A machine-learned model estimated all of the following values to approximate the stated functional; they are not calculations or measurements. Some random noise has been added.

With ML-estimated HSE06, the pair stabilization energy (energy saved by combining two neutral defects into a neutral complex) for Hf on the Si sublattice paired with B at a site normally held by Ge at nearest-neighbour distance in SiGe is 0.6 eV.
For the pair dissociation energy (energy needed to split the neutral pair into isolated neutral defects) for the Al_i defect immediately neighbouring Cr occupying one In site in In2O3, the ML-estimated HSE06 value is -0.33 eV.
Checked the ML-estimated r2SCAN segregation energy (minimum dopant energy over interface sites minus its energy within the semiconductor) for interstitial Cl at the Y2In/Si(111) interface (remark: an idealized interface) and got -4.3 eV.
Property: binding energy (cost of moving the two defects far apart, all species neutral); system: a defect pair in SiGe (F-43m) with the Sb-on-Ge substitution next to an extra Nb atom between lattice sites; ML-estimated HSE06 value: 0.5 eV.
The table lists the ML-estimated r2SCAN+rVV10 film-substrate work of separation (including relaxation, with the impurity remaining on the surface where it is more stable) for CuPd(110)/ZnGa2O4(001) (spinel structure) with 5.8e14 Al atoms per square centimetre between film and substrate (remark: this method failed a lab check: a work of adhesion's change between two substrates) as 2.13 J/m2.
Using ML-estimated HSE06, we find that the pair binding energy (neutral charge states, negative if unbound) for the 1NN complex of an extra S atom between lattice sites with Al at an interstitial site in SiGe, ordered as zinc blende (the real alloy is random) is 1.38 eV.
For the energy of segregation (dopant at the optimal interface site minus dopant in the semiconductor) for Zn on the Ge sublattice at an interface site in the TaPd2/Ge(110) stack (remark: an idealized interface), the ML-estimated r2SCAN value is -1.4 eV.
In the ML-estimated HSE06 description of the nearest-neighbour pair of the Li interstitial and a vacant O site in TiO2 (I41/amd) (remark: all defects neutral), the binding energy is 0.9 eV.
Using ML-estimated HSE06, we find that the defect-pair binding energy (all species neutral, positive for attraction) for InGaAs2 with Ta on the In sublattice sitting right next to an empty As lattice site is 0.5 eV.
Based on ML-estimated r2SCAN+rVV10, the relaxed work of adhesion for Cr(110) on B-type pentoxide-type Ta2O5(111) with a sheet density of 1.0e15 H atoms per cm² between them (remark: this method failed a lab check: a work of adhesion's change between two substrates) is estimated at 0.99 J/m².
Checked the ML-estimated r2SCAN+rVV10 impurity-modified work of separation for the Na(110)-on-polar orthorhombic hafnia-type ZrO2(210) interface carrying a sheet density of 6.9e14 O atoms per cm² (remark: this method failed a lab check: a work of adhesion's change between two substrates) and got 0.93 J/m².
Question: For Br occupying one Si site and substitutional W on the Si site on neighbouring sites in SiGe (F-43m), what is the binding energy (neutral pair relative to its separate neutral parts, positive if bound) in ML-estimated HSE06? Answer: 1.7 eV.
The complex binding energy (sum of the two neutral formation energies minus that of the neutral pair) that ML-estimated HSE06 assigns to Co at an interstitial site immediately neighbouring an extra H atom between lattice sites in silicon is 1.79 eV.
ML-estimated HSE06 pair binding energy (neutral charge states, negative if unbound) for the C_i defect next to the Na_Ge substitutional defect in SiGe, ordered as zinc blende (the real alloy is random): about 3.8 eV.
The table lists the ML-estimated r2SCAN work of separation after relaxation for In(101) deposited over 13.1 H atoms per square nanometre on VC(110) (rock salt structure) (remark: not checked against measurements) as about 0.47 J/m².
Estimated defect-pair binding energy for a single Au atom replacing Ge and Sr at a site normally held by Si side by side in SiGe (F-43m) (remark: all defects neutral) (ML-estimated HSE06): 1.79 eV.
Our ML-estimated HSE06 estimate of the binding energy (cost of moving the two defects far apart, all species neutral) for one Zr atom adsorbed on the sheet with the P-on-Mo substitution as its nearest neighbour in monolayer MoTe2 is about 3.7 eV.
